Crystal & Space group & Theory & Remark & Result \\
\hline
Na$_2$UGeTe$_4$ & #10 & ML-r2SCAN and r2SCAN+rVV10 & - & high-frequency dielectric constant ε$_∞$ 9.4 \\
KTbS$_2$ & #166 & ML-r2SCAN+rVV10 & - & effective mass of electrons 0.54 m_e \\
Al0.375Ga0.625Sb/Hg0.0625Zn0.9375Te on GaSb(001) & - & ML-HSE06+SOC & this method failed a lab check & barrier height for electrons going from Al$_{0.375}$Ga$_{0.625}$Sb to Hg$_{0.0625}$Zn$_{0.9375}$Te 0.15 eV \\
Na$_2$LaYSe$_4$ & #10 & ML-r2SCAN+rVV10 & - & hole mass 1.04 m_e \\
Cs3K3Li6As4 & P3m1 & ML-r2SCAN+rVV10 & - & effective mass of electrons 0.238 m_e \\
In0.625Al0.375P/InAs0.375P0.625 on GaAs(001) & - & ML-HSE06+SOC & this method failed a lab check & barrier height for holes going from In$_{0.625}$Al$_{0.375}$P to InAs$_{0.375}$P$_{0.625}$ -0.59 eV \\
Rh in Cu at 500 K & - & ML-r²SCAN & - & free energy of grain boundary segregation -0.13 eV \\
W6OsPt & Pm-3 & ML-r²SCAN & - & shear modulus 159 GPa \\